Estimates, from a fitted model

compound | ML-estimated Young's modulus [gigapascals]
Ni0.71Cu0.29 192
AlZnInS4 63
CaAgH6N3 39.9
GdCr2.12Al0.88 113
Sr6In3Bi7Se21 52
Ba0.4Sr0.6Si2 80
Os3PtO8 256
Mn0.97Cr0.03 (I-43m) 179